# Neural-network predictions for possibly hypothetical materials (not simulated directly)

With ML-r²SCAN+rVV10 with HSE06 band edges, we obtain for wurtz-stannite Cu<sub>2</sub>ZnSiS<sub>4</sub>(010) with a hexagonal LiO(10-10) overlayer a valence offset (film less substrate) of 0.93 eV. With ML-r²SCAN+rVV10 with HSE06 band edges, we obtain for P4mm BaTiO3(100) on Aea2 Si2CN4(100) a valence offset (film less substrate) of -0.84 eV. Calculations on Fm-3m LiI(100) on Pm-3m SrTiO3(110) with ML-r²SCAN+rVV10 with HSE06 band edges yield a valence offset (film less substrate) of 1.45 eV. Calculations on cubic ZnSe(110) with a monoclinic YNbO<sub>4</sub>(22-1) overlayer with ML-r²SCAN+rVV10 with HSE06 band edges yield a valence offset (film less substrate) of -2.56 eV. Calculations on P63/mmc LaSeF(10-10) on Pa-3 FeS2(100) with ML-r²SCAN+rVV10 with HSE06 band edges yield a valence offset (film less substrate) of 0.51 eV. Calculations on tetragonal Cu<sub>2</sub>ZnSiTe<sub>4</sub>(001) with a cubic KCl(110) overlayer with ML-r²SCAN+rVV10 with HSE06 band edges yield a valence offset (film less substrate) of -3.62 eV. With ML-r²SCAN+rVV10 with HSE06 band edges, we obtain for P63mc GaN(0001)A on P42/mmc PtS(100) a valence offset (film less substrate) of -1.37 eV. Calculations on cubic BP(110) with a tetragonal TmOI(001) overlayer with ML-r²SCAN+rVV10 with HSE06 band edges (remark: 4f levels left out) yield a valence offset (film less substrate) of -0.72 eV. Calculations on tetragonal CuBSe<sub>2</sub>(110) with a rhombohedral KPrO<sub>2</sub>(10-14) overlayer with ML-r²SCAN+rVV10 with HSE06 band edges (remark: 4f levels left out) yield a valence offset (film less substrate) of -0.05 eV. Calculations on Fddd Sc2Te3(001) on Cmce Ba5Sb4(201), fit 2 with ML-r²SCAN+rVV10 with HSE06 band edges yield a valence offset (film less substrate) of -0.13 eV. With ML-r²SCAN+rVV10 with HSE06 band edges, we obtain for Fm-3m Mg2Sn(111) on Fd-3m Si(110), fit 3 a valence offset (film less substrate) of 0.47 eV. With ML-r²SCAN+rVV10 with HSE06 band edges, we obtain for cubic RbBr(100) with a scheelite-type CaZnF<sub>4</sub>(001) overlayer a valence offset (film less substrate) of -2.92 eV.